Estimates, from a fitted model

# ML-estimated fundamental gap [electron volts]; ML-estimated bulk modulus B [GPa]; ML-estimated melting point [K]; ML-estimated Debye temperature [K]
Ga1.01Cu1.28Se1.72 = 1.5, 69, 1265, 266
GeCl2 = 4.1, 19.2, 415, 184
HgIn3F2O2 (P-4m2) = 1.6, 62, 1010, 204
Nd1.8La0.2NiO4 = 3.5, 142, 2139, 393
InP(SeO3)3 = 4.7, 33.0, 905, 278
In1.7Ga0.3Te = 0.45, 32.6, 684, 161
Cs2PtCl5.2F0.8 = 2.1, 12.1, 709, 131
Na3TiCl6 = 2.1, 20.2, 769, 245
SrHfEu2O6 = 3.5, 142, 2482, 392
LaTlPdS3 = 1.5, 40.5, 1290, 203
Y0.06Tm0.94H3 = 2.4, 84, 1321, 420
Eu0.06Mn0.94Te1.88 = 0.67, 33.5, 1155, 201
Rh0.6Fe1.4MoO6 (P4_2/mnm) = 1.1, 178, 1448, 483
K2Ba2ZnBr8 = 5.5, 17.5, 857, 150
K0.02Rb0.98CdCO3F = 5.1, 61, 1167, 304
RbYGa2FeS6 = 1.9, 38.8, 1336, 257
RbZn2BiCl2O3 = 4.0, 30.0, 1048, 206
CeO66 = 3.0, 6.6, 237, 203
Pb0.88Sn0.12Se = 0.09, 52, 1265, 173
Y0.2In1.8O3 = 3.8, 176, 1976, 428
Pr3Si1.8Ge0.2S8I = 2.8, 51, 1481, 263
S0.12O1.88Os = 0.78, 280, 1762, 431
GaS0.02Br7Se0.98 = 2.6, 9.2, 394, 120
Sn0.91Si0.1In0.01Ga0.01Te = 0.37, 34.7, 877, 184